Crystal, Space group, System, Method, Remark, Result
crystalline V3NbC4 on amorphous ZrO2 with 7 O/nm² between them, -, -, ML-r2SCAN meta-GGA, a learned potential made the glass, unrelaxed work of separation 3.20 J/m²
Mg8Mo16O55Po, P1, -, ML-HSE06 hybrid DFT, -, estimated band gap 2.27 eV
W(110)/Pd-terminated PdCoO2(0001) stack, -, -, ML-r²SCAN+rVV10, this method failed a lab check, work of separation 5.86 J/m²
Ac24CuAg7Po2S14, Cm, -, ML-r2SCAN meta-GGA, -, resistivity at 300 K 98 μΩ cm
CuAu(101)/β-silicon nitride-type Si3N4(0001) stack, -, -, ML-r²SCAN+rVV10 with HSE06 band edges, -, electron barrier 4.02 eV
R32 Ni3S2(01-12) on R3m GeTe(11-20), -, -, ML-r²SCAN+rVV10 with HSE06 band edges, this method failed a lab check, electron barrier 0.67 eV
Mg2Cr2SeS7, P1, at 300 K, ML-r2SCAN meta-GGA, -, isotopically pure lattice thermal conductivity 5.1 W/(m K)
Y3Re2N6, I4/mmm, -, ML-r2SCAN meta-GGA, -, plasma frequency 3.62 eV